{"compound": "ZnFeAlO4 (zinc iron aluminum oxide)", "space_group": "R3m, rhombohedral", "system": "aluminum–zinc anti-site defect pair, charge: 0", "method": "ML-r2SCAN", "defect formation energy E_form of a closely spaced antisite pair [eV]": -0.11}
{"compound": "Sc5S6 (scandium sulfide)", "space_group": "C2/m, monoclinic", "system": "scandium–sulfur anti-site defect pair, charge: 0", "method": "ML-r2SCAN+rVV10", "defect formation energy E_form of a closely spaced antisite pair [eV]": 8.27}
{"compound": "CrCoMo6", "space_group": "P4/mmm", "system": "Co and Cr on each other's sites, charge: 0", "method": "ML-r2SCAN", "defect formation energy E_form of a closely spaced antisite pair [eV]": -0.07}
{"compound": "Ga6Si5 (gallium silicide)", "space_group": "P21/m, monoclinic", "system": "gallium–silicon anti-site defect pair, charge: 0", "method": "ML-r2SCAN", "defect formation energy E_form of a closely spaced antisite pair [eV]": 0.13}